1. Cu2KAsS3 (space group P-1): ML-HSE06 hybrid DFT estimated energy gap 2.20 eV
2. Rb4CsI5 (space group R-3m): ML-HSE06 hybrid DFT estimated energy gap 4.86 eV
3. Zr3Zn8Ca24Li4O40 (space group P2_1/m): ML-HSE06 hybrid DFT estimated energy gap 4.26 eV
4. CsBe2HP2O8 (space group P-1): ML-HSE06 hybrid DFT estimated energy gap 7.60 eV
5. Ag2MgSnSe4 (space group I-4m2): ML-DD-r2SCANH with spin-orbit coupling estimated energy gap 0.76 eV
6. K5Mo4O14F (space group C2/c): ML-HSE06 hybrid DFT estimated energy gap 5.50 eV
7. C10H18N2S2 (space group P-3): ML-HSE06 hybrid DFT estimated energy gap 4.58 eV
8. In4NaTe3 (space group I4/mcm): ML-HSEsol estimated energy gap 0.00 eV
9. Cd4MgS5 (space group R3m): an ML model of an optimally tuned hybrid with spin-orbit coupling estimated energy gap 2.94 eV
10. AuN2 (space group C2/c): ML-HSE06 hybrid DFT estimated energy gap 0.00 eV
11. Pu2N2S (space group P-3m1): ML-HSE06 hybrid DFT estimated energy gap 0.85 eV
12. NiK4P2S8 (space group P-1): ML-HSE06 hybrid DFT estimated energy gap 3.00 eV